Predictions of a model fitted to DFT for known or invented materials (not simulated directly):

* AlGaN2(010) [Pmc2_1] [wurtzite (10-10)] with an YGa2(11-20) [P6/mmm] overlayer: ML-r2SCAN+rVV10 with HSE06 band edges (remark: this method failed a lab check) n-type Schottky barrier height 1.95 eV
* a-(TeO2)0.895(Nb2O5)0.105: ML-r2SCAN with HSE06's shift (remark: a learned potential made the glass; this method failed a lab check) estimated Tauc band gap 3.54 eV
* Al8Ga3SiRu12 (P-4m2): ML-r2SCAN estimated band gap 0.00 eV
* amorphous Zn56Ga37In7 oxide: ML-r2SCAN (remark: a learned potential made the glass) static dielectric constant ε0 12.4
* ditantalum boride/gallium phosphide (001) interface: ML-r2SCAN with HSE06 band edges (remark: this method failed a lab check) n-type Schottky barrier height 1.05 eV
* triclinic Zn13H12ClN3O3S (P-1): ML-HSE06 estimated band gap 2.97 eV
* tetragonal Hg3In3Eu5Ca5 (I-4m2), (0 0 1)-oriented surface: ML-r2SCAN workfunction 2.82 eV
* rhombohedral AgSbF6 (R-3): ML-r2SCAN electronic contribution to the dielectric constant 2.30
* rhombohedral LaSrPS (R3m): ML-r2SCAN and r2SCAN+rVV10 static dielectric constant 18.8
* tetragonal Ni3Re2Ti3O14 (P4bm): ML-r2SCAN average electron effective mass 4.4 m_0
* β-(Al0.375Ga0.625)2O3/β-Al1.25In0.5Ga0.25O3 heterojunction, strained to β-Al1.25In0.5Ga0.25O3 (−201): an ML model of a dielectric-dependent hybrid + SOC (remark: this method failed a lab check) conduction band offset Ec(β-Al1.25In0.5Ga0.25O3) − Ec(β-Al0.75Ga1.25O3) 0.12 eV
* a-Zr0.83Al0.17O0.676N0.826: ML-r2SCAN+rVV10 (remark: a learned potential made the glass) density 5.27 g/cm³
* tetragonal Hg3AgPd4 (P4/mmm): ML-r2SCAN estimated band gap 0.00 eV
* Ti2Ga/silicon(001) interface, with interfacial W: ML-r2SCAN with HSE06 band edges (remark: this method failed a lab check) n-type Schottky barrier height 0.30 eV
* columbite-type V2ZnO6, N_O: ML-HSE06 (remark: further charges may be stable) E(+/0) - E_VBM 1.38 eV
* Tl3V2B2Br10 (C2): ML-r2SCAN+U+rVV10 hole effective mass mp* 11.1 m_0